{"compound": "amorphous W78Ta22", "method": "ML-r²SCAN", "remark": "a learned potential made the glass", "energy of formation from the elements [eV per atom]": 0.34}
{"compound": "a-SiO2/a-HfO2 heterostructure with a ternary oxide interlayer of 75 cation% Cs and 25 cation% Mg", "method": "ML-r²SCAN", "remark": "a learned potential made the glass; this method failed a lab check; the HfO2 is largely crystalline", "ΔV_th [V]": -1.871}
{"compound": "InOCl", "space_group": "Pmmn, #59", "system": "temperature: 300", "method": "ML-r²SCAN+rVV10", "average lattice thermal conductivity κ_L at 300 K without isotope scattering (Boltzmann transport equation, r2SCAN) [W/m-K]": 7.5}
{"compound": "Cs2Ba2YGaTe8", "space_group": "C2/c, #15", "method": "ML-r²SCAN+rVV10", "bulk modulus [GPa]": 23.1}
{"compound": "ScNi2(111) (Fd-3m)/Ta2Si(101) (I4/mcm)", "method": "ML-r²SCAN+rVV10", "remark": "this method failed a lab check", "work of separation W_sep [J m⁻²]": 4.38}
{"compound": "Fe5Ru3", "space_group": "Cmmm", "method": "ML-GGA-PBEsol", "ρ(300 K) [μΩ·cm]": 19.0}
{"compound": "β-(AlxGa1−x)2O3 (x = 0.125)–β-Al0.75In0.5Ga0.75O3 heterointerface, pseudomorphic on β-Ga2O3(010)", "method": "an ML model of a dielectric-dependent hybrid with spin–orbit coupling", "remark": "this method failed a lab check", "valence band lineup (β-Al0.25Ga1.75O3 measured from β-Al0.75In0.5Ga0.75O3) [eV]": -0.02}
{"compound": "EuPdIn", "space_group": "P63/mmc, #194", "method": "ML-r²SCAN", "remark": "without LO-TO splitting", "ω_max(Γ) [cm-1]": 160}